Estimates for ideal, clean interfaces

| crystal | method | remark | result |
|---|---|---|---|
| Ru2Si(010)/LaMg3(110) stack | ML-estimated r2SCAN+rVV10 | - | ideal work of separation (W_sep) 3.17 J m-2 |
| Ta5N6(0001)/Co2FeAl(111) stack | ML-estimated r2SCAN+rVV10 | - | ideal work of separation (W_sep) 2.68 J m-2 |
| GaAs(110)/ZnSnAs2(110) stack | ML-estimated r2SCAN+rVV10 | - | ideal work of separation (W_sep) 1.64 J m-2 |
| P-6m2 TaN(10-11) on P-3m1 Sm2O2Se(01-11) | ML-estimated r2SCAN+rVV10 | this method failed a lab check: work of separation | ideal work of separation (W_sep) 2.61 J m-2 |
| CuZn(110)/rutile-structured GeO2(110) | ML-estimated r2SCAN+rVV10 | this method failed a lab check: a work of adhesion's change between two substrates | separation work 1.11 J m-2 |
| t-ZrO2(101)/CaSO4(001) stack | ML-estimated r2SCAN+rVV10 | - | ideal work of separation (W_sep) 0.83 J m-2 |
| CaTi2O4(001)/Ca2Si(001) stack | ML-estimated r2SCAN+rVV10 | this method failed a lab check: work of separation | ideal work of separation (W_sep) 1.26 J m-2 |
| Fd-3m LaRh2(111) on P4/nmm CaHCl(001) | ML-estimated r2SCAN+rVV10 | this method failed a lab check: work of separation | ideal work of separation (W_sep) 0.5 J m-2 |
| NiGe(011)/Ca(100) stack | ML-estimated r2SCAN+rVV10 | - | ideal work of separation (W_sep) 2.27 J m-2 |
| CoAl(100)/GeSe(001) stack | ML-estimated r2SCAN+rVV10 | this method failed a lab check: work of separation | ideal work of separation (W_sep) 3.27 J m-2 |
| I4/m Ta4N5(100) on P63/mmc SrAgP(10-10) | ML-estimated r2SCAN+rVV10 | this method failed a lab check: work of separation | ideal work of separation (W_sep) 1.05 J m-2 |
| Pr(0001)/Ti3AlN(111) stack | ML-estimated r2SCAN+rVV10 | - | ideal work of separation (W_sep) 2.64 J m-2 |
| YIr2(100)/t-ZrO2(001) stack | ML-estimated r2SCAN+rVV10 | this method failed a lab check: work of separation | ideal work of separation (W_sep) 2.22 J m-2 |
| Os(0001)/Ga-terminated Ti2GaC(0001) | ML-estimated r2SCAN+rVV10 | this method has passed no lab check, and failed one on pairs that react | separation work 4.18 J m-2 |
| Nd2S3(101)/AlInAs2(112) [zincblende (110)] stack | ML-estimated r2SCAN+rVV10 | - | ideal work of separation (W_sep) 0.56 J m-2 |
| Pm-3m FeCo(110) on P6/mmm YB2(11-20) | ML-estimated r2SCAN+rVV10 | - | ideal work of separation (W_sep) 3.03 J m-2 |